compound  space group  system  method  ΔE$_f$ [eV]
CoPb2Mg6  P42/mnm  neutral Mg vacancy, Mg-rich  ML-r²SCAN  0.58
Ta$_2$CdHgO$_7$  Pnnm, no. 58  neutral missing O atom, O-rich  ML-r²SCAN  2.44
Ni2Rh5Pt  I4/mmm  neutral Pt vacancy, Pt-rich  ML-r²SCAN  2.28
Ca2PbZrO6  R-3  neutral O vacancy, O-rich  ML-r²SCAN  2.78
Ca$_8$Pt$_2$In  C2/m, no. 12  neutral missing Pt atom, Pt-rich  ML-r²SCAN  2.79
Ti$_6$AlC$_4$  Cmcm, no. 63  neutral missing Ti atom, Ti-rich  ML-r²SCAN  4.44
LiMg$_4$Be$_8$ZnInO$_{15}$  P1, no. 1  neutral missing In atom, In-rich  ML-r²SCAN  7.63
Cs$_2$HgSn$_3$S$_8$  P2$_1$2$_1$2$_1$, no. 19  neutral missing Hg atom, Hg-rich  ML-r²SCAN  2.22
Nd3Y2Al9Pb6S3O36  Pn-3m  neutral Pb vacancy, Pb-rich  ML-r²SCAN  4.19
SrBe3Al4C5  P2  neutral Al vacancy, Al-rich  ML-r²SCAN  4.26
InCr(BO$_3$)$_2$  R-3, no. 148  neutral missing B atom, B-rich  ML-r2SCAN+U  9.48
BaAs$_2$S$_4$  P1, no. 1  neutral missing S atom, S-rich  ML-r²SCAN  0.83
ZnHfN$_2$  R-3m, no. 166  neutral missing N atom, N-rich  ML-r²SCAN  3.22
BaNp$_6$Mn$_2$Si$_{16}$  P-42c, no. 112  neutral missing Mn atom, Mn-rich  ML-r²SCAN  1.26
C15 PrNi$_2$  -  neutral missing Ni atom, Ni-rich  ML-r²SCAN  1.25
Y$_4$Ag$_2$InAl  Pmmm, no. 47  neutral missing Ag atom, Ag-rich  ML-r²SCAN  1.21